Estimates for ideal, clean interfaces

Tc(0001) covered by Hf2S(0001) | ML-estimated r2SCAN+rVV10 | W_sep 4.9 J m-2